# Learned estimates of DFT results for possibly hypothetical materials

Bi2 Ca2 I1 Ni7 O18 (space group Pbcm) by ML-r2SCAN+U -> ΔHf -1.37 eV atom⁻¹
In2 Pd8 Sc1 (space group C2/m) by ML-DFT (r2SCAN) -> ΔHf -0.59 eV atom⁻¹
Br9 K6 Rb2 Tl1 (space group Cmc2₁) by ML-r2SCAN+rVV10 -> ΔHf -1.84 eV atom⁻¹
Ba3 Ga6 Hf1 Mg2 Y1 (space group P3̄m1) by ML-DFT (r2SCAN) -> ΔHf -0.40 eV atom⁻¹
Y2SiGePt4 (space group Cmcm) by ML-DFT (r2SCAN) -> ΔHf -1.16 eV atom⁻¹
Ag1 Bi2 Cl3 I1 O1 (space group P1) by ML-r2SCAN+rVV10 -> ΔHf -0.94 eV atom⁻¹
O24 Sc15 Zr1 (space group R3̄) by ML-DFT (r2SCAN) -> ΔHf -3.79 eV atom⁻¹
Ta2Nb3W (space group Cmmm) by ML-DFT (r2SCAN) -> ΔHf 0.00 eV atom⁻¹
In2 Zn17 (space group Amm2) by ML-DFT (r2SCAN) -> ΔHf 0.06 eV atom⁻¹
In1 Pd4 Si3 Y2 (space group P4̄m2) by ML-DFT (r2SCAN) -> ΔHf -0.87 eV atom⁻¹
Sb30 Sc1 Ti1 (space group Pm3̄m) by ML-DFT (r2SCAN) -> ΔHf 0.03 eV atom⁻¹
Cd1 Cl1 S2 Sb1 (space group Pnma) by ML-r2SCAN+D4 -> ΔHf -0.74 eV atom⁻¹
Mn3 Os1 Ta4 (space group Pmmm) by ML-DFT (r2SCAN) -> ΔHf -0.20 eV atom⁻¹
Al3 Ga1 Mg3 Sc10 Te1 (space group Fm3̄m) by ML-DFT (r2SCAN) -> ΔHf -0.40 eV atom⁻¹
Zr6RuY2 (space group P-62m) by ML-DFT (r2SCAN) -> ΔHf -0.09 eV atom⁻¹
Y3Mg12V3Ga4N9 (space group P-1) by ML-DFT (r2SCAN) -> ΔHf -0.93 eV atom⁻¹